Approximate values from a learned model for possibly hypothetical materials (not simulated directly)

1. MgZn2Te3 in Imm2, No. 44, diffusion of interstitial zinc, ion charge: 2, path: the easiest: ML-r²SCAN+rVV10 on a learned potential's paths migration barrier 0.47 eV
2. La3GeP4F in Pnma, No. 62, (100) face, from the bulk band edges: ML-r²SCAN ionization energy 4.33 eV
3. I-42m Cu2HgGeS4(001) on P21/c NdSe2(100): ML-r²SCAN+rVV10 (remark: this method failed a lab check) work of separation 0.58 J/m²
4. barium tungstate (BaWO4) in I41/a, No. 88: ML-r²SCAN+rVV10 electron effective mass 2.53 electron masses
5. Co2NbMoS6 in P3m1, No. 156: ML-r²SCAN+rVV10 shear modulus 37.2 GPa
6. Sc4SiSb2 in I-42d, No. 122: ML-r²SCAN+rVV10 shear modulus 45.8 GPa
7. tetragonal La2O2Te (103)/rhombohedral Cs2O (0001) stack: ML-r²SCAN+rVV10 (remark: this method failed a lab check) work of separation 0.26 J/m²
8. P63/mmc Ti2AlC(0001) on Fm-3m PaN(100): ML-r²SCAN+rVV10 (remark: this method failed a lab check) work of separation 3.08 J/m²
9. Zr2W7N14 in Cmcm, neutral N vacancy, N-rich: ML-r²SCAN formation energy 1.13 eV
10. nickel (Ni) in P63/mmc, No. 194, Si at infinite dilution: ML-r²SCAN heat of solution from its element -1.51 eV
11. non-crystalline S61Te33Zr6: ML-r²SCAN with HSE06's shift (remark: a learned potential made the glass; this method failed a lab check) estimated Tauc gap 0.92 eV
12. non-crystalline Te0.31Bi0.31Pb0.28Ti0.1O1.565: ML-r²SCAN+rVV10 (remark: a learned potential made the glass) formation energy -1.45 eV/atom
13. Mg6ScCr4F27 in Pmn21, No. 31: ML-r²SCAN bulk modulus 80 GPa
14. Mg2CdZnS4 in I-42m, No. 121, lithium incorporated on the magnesium sublattice (Li_{Mg}): ML-r²SCAN with HSE06 band edges (remark: further charges may be stable) transition level above valence band (0/-1) 0.87 eV
15. Ta3ZnCu2Pt21 in P1, No. 1: ML-r²SCAN estimated band gap 0.00 eV
16. Ca7Ba4PdO12 in P3m1, (11-20) surface: ML-r²SCAN surface energy 0.79 J/m²
17. CsCl-type potassium fluoride: ML-r²SCAN electronic permittivity by r2SCAN 2.09
18. Lu2Al2C3 in R-3m, No. 166, neutral aluminum vacancy (V_{Al}), Al-rich: ML-r²SCAN formation energy 4.04 eV
19. BaCa7Hf2PbO14 in P-1, No. 2: ML-HSE06 with spin-orbit coupling where it matters, over all directions electron effective mass 0.72 electron masses
20. rhombohedral HgIn (10-14) deposited on tetragonal ZnGeP2 (101): ML-r²SCAN+rVV10 with HSE06 band edges (remark: this method failed a lab check) electron barrier 1.16 eV
21. ZnMoO4 in C2/m, (010) surface, from the bulk band edges: ML-HSE06 ionization energy 8.24 eV
22. SrZnC in C2/m, No. 12: ML-r²SCAN mean linear thermal expansion at 300 K 15.8 ppm/K
23. non-crystalline Ta0.94Bi0.06O2.44: ML-r²SCAN+rVV10 (remark: a learned potential made the glass) density 7.60 g/cm³
24. junction between Ga0.75Al0.25Sb and Ga0.5In0.5As, (001) orientation, at the in-plane lattice constant of InP: ML-HSE06+SOC (remark: this method failed a lab check) hole barrier from the first layer into the second 0.74 eV
25. Sr23CoNb4O32 in Cm, No. 8: ML-HSE06 estimated band gap 1.31 eV
26. Sc11CrW12O48 in P2/m, (210) surface: ML-r²SCAN+U ionization energy 5.11 eV
27. Li6Ga4O9 in P21/c, No. 14: ML-r²SCAN electron effective mass 0.47 electron masses
28. ScGeNbO6 in Pnc2: ML-r²SCAN static dielectric constant 25.7
29. junction between Al0.625In0.375Sb and Ga0.125In0.875Sb, (001) orientation, at the in-plane lattice constant of InP: ML-HSE06+SOC (remark: this method failed a lab check) electron barrier from the first layer into the second -0.45 eV
30. barium chloroiodide (BaICl) in Pnma, No. 62: ML-r²SCAN+rVV10 (remark: without LO-TO splitting) highest zone-center phonon 172 cm⁻¹
31. face-centered cubic Pb (111) deposited on cubic Na2S (111): ML-r²SCAN+rVV10 with HSE06 band edges (remark: this method failed a lab check) electron barrier 1.23 eV
32. Y2Hf4Sc2N3 in P-62m, No. 189: ML-HSE06 estimated band gap 0.00 eV